Estimated by a model fitted to DFT

Q: What does surrogate r²SCAN+rVV10 give for P4/mmm MnPd(110) on P63/mmc Er(0001)?
A: The interface separation energy is 3.2 J m-2.

Task: estimate the surrogate r²SCAN+rVV10 result for the Pt (001)/SrMoO3 (110) interface (remark: this method has passed no lab check, and failed one on pairs that react).
Answer: work of interfacial separation per unit area 2.28 J m-2

Task: estimate the surrogate r²SCAN+rVV10 result for P213 CoSi(110) on P63/mmc Sm(0001).
Answer: interface separation energy 3.23 J m-2

Q: What does surrogate r²SCAN+rVV10 give for Co2MnGe (110) deposited on Sr2TiO4 (001) (remark: this method failed a lab check: work of separation)?
A: The interface separation energy is 1.3 J m-2.

Task: estimate the surrogate r²SCAN+rVV10 result for PbTi3O7 (001) deposited on BaMg2As2 (0001).
Answer: interface separation energy 1.07 J m-2

Task: estimate the surrogate r²SCAN+rVV10 result for WC (10-10) deposited on Zr3Al3C5 (0001).
Answer: interface separation energy 3.9 J m-2

Task: estimate the surrogate r²SCAN+rVV10 result for BaSiF6 (11-20) deposited on CaMg2Bi2 (0001).
Answer: interface separation energy 0.51 J m-2

Task: estimate the surrogate r²SCAN+rVV10 result for CoSi (111) deposited on Ar (111) (remark: this method failed a lab check: work of separation).
Answer: interface separation energy 0.19 J m-2

Q: What does surrogate r²SCAN+rVV10 give for SrPd5 (10-10) deposited on ThCu2P2 (0001) (remark: this method failed a lab check: work of separation)?
A: The interface separation energy is 2.48 J m-2.

Task: estimate the surrogate r²SCAN+rVV10 result for P63/mmc LiO(0001) on P63mc GaN(0001)A.
Answer: interface separation energy 1.77 J m-2

Task: estimate the surrogate r²SCAN+rVV10 result for the Cu (111)/MoC (10−11) interface (remark: this method has passed no lab check, and failed one on pairs that react).
Answer: work of interfacial separation per unit area 3.14 J m-2

Q: What does surrogate r²SCAN+rVV10 give for the In (101)/C49-type TiSi2 (111) interface (remark: this method has passed no lab check, and failed one on pairs that react)?
A: The work of interfacial separation per unit area is 1.35 J m-2.

Task: estimate the surrogate r²SCAN+rVV10 result for Ni3Ge (111) deposited on TiW (111) [bcc (111)].
Answer: interface separation energy 4.36 J m-2

Q: What does surrogate r²SCAN+rVV10 give for LaNi2 (100) deposited on In (101)?
A: The interface separation energy is 2.36 J m-2.

Q: What does surrogate r²SCAN+rVV10 give for CuAl2 (101) deposited on TmMg (110)?
A: The interface separation energy is 2.52 J m-2.

Task: estimate the surrogate r²SCAN+rVV10 result for YPt3 (100) deposited on rhombohedral InSe (0001) (remark: this method failed a lab check: work of separation).
Answer: interface separation energy 1.08 J m-2

Task: estimate the surrogate r²SCAN+rVV10 result for ZnSnF6 (01-12) deposited on FeSe2 (010).
Answer: interface separation energy 0.56 J m-2

Q: What does surrogate r²SCAN+rVV10 give for P63/mmc Ti2AlC(0001) on Pnma Ir2Si(010)?
A: The interface separation energy is 5.75 J m-2.

Task: estimate the surrogate r²SCAN+rVV10 result for CoB (001) deposited on ScBO3 (10-11) (remark: this method failed a lab check: work of separation).
Answer: interface separation energy 1.07 J m-2

Task: estimate the surrogate r²SCAN+rVV10 result for TbMg (110) deposited on Y2BiO2 (103).
Answer: interface separation energy 1.62 J m-2

Q: What does surrogate r²SCAN+rVV10 give for RbTbSe2 (10-11) deposited on AgAlS2 (110)?
A: The interface separation energy is 0.4 J m-2.

Q: What does surrogate r²SCAN+rVV10 give for Cu6Sn5 (001) deposited on V (100)?
A: The interface separation energy is 3.43 J m-2.

Task: estimate the surrogate r²SCAN+rVV10 result for LaTe (100) deposited on FeAl6 (001).
Answer: interface separation energy 1.27 J m-2

Task: estimate the surrogate r²SCAN+rVV10 result for Ag2O (110) deposited on ThNiSn (110).
Answer: interface separation energy 4.76 J m-2